{"formula": "KTaWO6", "sg": "P4122", "case": "(210) surface", "xc": "ML-r2SCAN", "ionization potential [eV]": 6.55}
{"formula": "cubic LaAlO3(110)/tetragonal Si3Ge(112) [diamond structure (110)] heterojunction, fit 2", "xc": "ML-r²SCAN+rVV10 with HSE06 band edges", "valence offset (film less substrate) [eV]": -4.25}
{"formula": "Al3Sc(111) on GaPO4(01−12)", "xc": "ML-r²SCAN+rVV10", "remark": "this method failed a lab check", "work of separation [J/m²]": 1.25}
{"formula": "amorphous S71Ta21Ti8 oxide", "xc": "ML-r2SCAN", "remark": "a learned potential made the glass", "formation energy [eV/atom]": -2.25}
{"formula": "Ho2Mg14Hg7Se24", "sg": "R3", "xc": "ML-r²SCAN+rVV10", "mean linear thermal expansion at 300 K [ppm/K]": 4.6}
{"formula": "Cs2Te (cesium telluride)", "sg": "Pnma", "xc": "ML-r²SCAN+rVV10", "remark": "without LO-TO splitting", "highest zone-center phonon frequency [cm⁻¹]": 107}
{"formula": "wurtzite-stannite CZTS", "case": "copper-on-zinc antisite (Cu_Zn)", "xc": "ML-DD-RSH-CAM", "remark": "further charges may be stable", "transition level above valence band (0/-1) [eV]": 0.78}
{"formula": "K(110) on MoO2(010)", "xc": "ML-r²SCAN+rVV10", "remark": "this method failed a lab check", "work of separation [J/m²]": 1.22}
{"formula": "Rh3Au on amorphous Al2O3", "xc": "ML-r2SCAN", "remark": "a learned potential made the glass; this method failed a lab check", "effective work function [eV]": 4.93}
{"formula": "hexagonal Ta2GaC(0001)/tetragonal Nb3Si(110) junction", "xc": "ML-r²SCAN+rVV10", "remark": "this method failed a lab check", "work of separation [J/m²]": 4.86}
{"formula": "Ga14Ca11O32", "sg": "C2", "case": "calcium-on-gallium antisite (Ca_Ga)", "xc": "ML-r²SCAN with HSE06 band edges", "remark": "further charges may be stable", "transition level above valence band (0/-1) [eV]": 1.66}
{"formula": "Fe12C4As3", "sg": "P-1", "xc": "ML-r2SCAN", "shear modulus [GPa]": 58}
{"formula": "NiLaPoO6", "sg": "C2", "xc": "ML-r²SCAN+U", "estimated band gap [eV]": 0.88}
{"formula": "La3SrSbSe4", "sg": "Cmc21", "xc": "ML-r²SCANh", "electronic permittivity": 7.76}
{"formula": "Mo3P contact to 4H-SiC(0001)", "xc": "ML-r²SCAN with HSE06 band edges", "remark": "this method failed a lab check", "electron barrier [eV]": 1.09}
{"formula": "CuMg4Sb2Se6S4", "sg": "P4/mmm", "xc": "ML-r²SCAN+rVV10", "shear modulus [GPa]": 29.1}
{"formula": "SrBi2O4", "sg": "C2/m", "case": "Mn on Bi's site", "xc": "ML-r²SCAN+rVV10 with HSE06 band edges", "remark": "further charges may be stable", "transition level above valence band (+1/0) [eV]": 1.57}
{"formula": "K3Gd2Cl9", "sg": "R-3c", "xc": "ML-r²SCAN+rVV10", "remark": "without LO-TO splitting", "highest zone-center phonon frequency [cm⁻¹]": 288}
{"formula": "TiMn2S4", "sg": "P4322", "xc": "ML-r²SCAN+U", "shear modulus [GPa]": 28.5}
{"formula": "Pt2PdSrGe2", "sg": "P-3m1", "xc": "ML-r2SCAN", "formation energy [eV per atom]": -0.74}
{"formula": "interface of β-Ga2O3 with β-(Al0.75Ga0.25)2O3, coherently strained to (010)-oriented β-In0.25Ga1.75O3", "xc": "an ML model of a dielectric-dependent hybrid + spin-orbit coupling", "remark": "this method failed a lab check", "hole barrier from the first layer into the second [eV]": 0.15}
{"formula": "fcc cobalt", "case": "dilute Y dopant", "xc": "ML-r2SCAN", "heat of solution from its element [eV]": 1.85}
{"formula": "InAu5Cu6", "sg": "Cmmm", "xc": "ML-r2SCAN", "shear modulus [GPa]": 31.2}
{"formula": "zircon-type CaCrO4(110)/hexagonal YSF(0001) heterojunction", "xc": "ML-r²SCAN+rVV10 with HSE06 band edges", "valence offset (film less substrate) [eV]": -2.07}
{"formula": "Ir3BiS6", "sg": "P-31c", "case": "(10-11) surface plane", "xc": "ML-r2SCAN", "ionization potential [eV]": 4.92}
{"formula": "Cs2NaInCl6 (cesium sodium indium chloride)", "sg": "P-42m", "xc": "ML-r²SCAN+rVV10", "remark": "without LO-TO splitting", "highest zone-center phonon frequency [cm⁻¹]": 290}
{"formula": "P41212 Ti5Si4(100) on R-3m CuInO2(01-12)", "xc": "ML-r²SCAN+rVV10 with HSE06 band edges", "remark": "this method failed a lab check", "electron barrier [eV]": 0.25}
{"formula": "BeSi2O5", "sg": "P2/c", "case": "(10-1) surface", "xc": "an ML model of the study of adsorption in HSE06 (starting from r²SCAN's structures)", "adsorption energy of H by HSE06 [eV]": 1.38}
{"formula": "Nb2O3/1L-WS2 stack", "xc": "ML-r²SCAN with hybrid band edges", "remark": "a learned potential made the glass; this method failed a lab check", "electron barrier [eV]": 0.17}
{"formula": "P4mm BaTiO3(110) on I-42d CuGaSe2(110)", "xc": "ML-r²SCAN+rVV10", "remark": "this method failed a lab check", "work of separation [J/m²]": 1.09}
{"formula": "Pb4Te4Br", "sg": "P-3m1", "xc": "ML-r²SCAN+rVV10", "shear modulus [GPa]": 11.7}
{"formula": "cubic KCl(100)/monoclinic La2SiO5(010) junction", "xc": "ML-r²SCAN+rVV10", "remark": "this method failed a lab check", "work of separation [J/m²]": 0.49}